Properties predicted by machine learning for known or invented materials (not calculations).

[ML-r2SCAN+rVV10 with HSE06 band edges] KCl(100) [Fm-3m] with a SiC(110) [F-43m] overlayer: valence band lineup (SiC measured from KCl) = 2.65 eV
[ML-DFT-r2SCAN] tetragonal YFe2In4 (I4/mmm): ΔHf = -0.14 eV/atom
[ML-DFT-r2SCAN] Mo3Si/AlP(001) interface: specific interfacial energy = 1.53 J m⁻²
[an ML model of the study of adsorption in HSE06 (starting from r2SCAN's structures)] orthorhombic Sr3Ag4Sn4(110) surface (Immm): HSE06-calculated oxygen adsorption energy ΔE_O = -0.41 eV
[ML-DFT-r2SCAN] orthorhombic BiIn2SbO8 (Cmmm) (remark: without LO-TO splitting): highest Γ-point phonon frequency = 736 cm-1
[ML-DFT-r2SCAN] tetragonal Zn3P2S8 (P-4n2): static dielectric constant ε0 = 7.9
[ML-r2SCAN+rVV10 with HSE06 band edges] Lu2O3(110) [Ia-3] with a BaTiO3(010) [Amm2] overlayer: valence band lineup (BaTiO3 measured from Lu2O3) = -0.18 eV
[ML-r2SCAN+rVV10] amorphous Nb41Ti36N12H11 (mass density 2.162 g cm⁻³) (remark: a learned potential made the glass): elastic modulus = 133 GPa
[ML-DFT-r2SCAN] rhombohedral Ta2VSe2S4 (R3m), neutral S vacancy (Vac_S), under sulfur-rich conditions: formation energy = 2.65 eV
[ML-DFT-r2SCAN] Sn in the Pd matrix (T = 550 K): grain boundary segregation free energy = -0.25 eV
[ML-r2SCAN+rVV10 with HSE06 band edges] Ni3Sn4(100) [C2/m]/KAlF4(001) [P4/mbm] Schottky contact (remark: this method failed a lab check): n-SBH = 4.08 eV
[ML-DFT-r2SCAN] K2Zn3H8 (C2/c): effective mass (holes) = 1.59 m_0
[ML-r2SCAN, from the Fermi surface] rhombohedral MgScIn5Ga3O11 (R-3m): ⟨ħω_p⟩ = 2.82 eV
[ML-r2SCAN with HSE06 band edges] monoclinic Sr2Ti4O9F2 (C2/m), F vacancy (VF), under the most favorable growth conditions for the defect (remark: further charges may be stable): formation energy with the Fermi level at midgap = -1.23 eV
[ML-r2SCAN+rVV10 with HSE06 band edges] Tm(0001) [P63/mmc]/Sb2Te3(0001) [R-3m] Schottky contact (remark: this method failed a lab check; 4f levels left out): n-SBH = -0.16 eV
[ML-r2SCAN+rVV10] P-3m1 Ag2F(01-11) on I41/amd HfSiO4(100) (remark: this method failed a lab check): ideal work of separation = 1.13 J m⁻²